ML-r²SCAN gives Ni1 Rh1 Zn1 (Pnma) an electrical resistivity at 300 K of 18.2 μΩ-cm.

ML-r2SCAN+rVV10 with HSE06 band edges gives an orthorhombic BaPd(010)/tetragonal AlGaAs2(001) [zincblende (100)] Schottky contact (remark: this method failed a lab check) an n-type SBH of 0.92 eV.

ML-r²SCAN predicts that ScMo on amorphous HfO2 (remark: a learned potential made the glass; this method failed a lab check) has an effective work function of 3.35 eV.

ML-r2SCAN+rVV10 with HSE06 band edges gives P63mc AlN(10-10) on Cmce LaOS(201) a ΔE_v (AlN relative to LaOS) of -1.74 eV.

ML-RPBE gives the (10-10) face of scandium nitride (P6_3mc) a RPBE-calculated hydrogen adsorption energy ΔE_H* of -0.22 eV.

ML-DD-RSH-CAM gives palladium substituting for gallium in ordered AgGa0.5Al0.5O2 (P-3m1) (remark: further charges may be stable) an acceptor ionization energy (−/0) of 2.71 eV.

ML-r2SCAN+rVV10 predicts that TlIn3Te3 (P-1) (at 300 K) has a lattice thermal conductivity κ_pure of isotopically pure material of 0.44 W/m-K.

ML-r²SCAN gives Ca4 N4 Sn1 (P-1) an electronic part of the relative permittivity at the r²SCAN level of 5.64.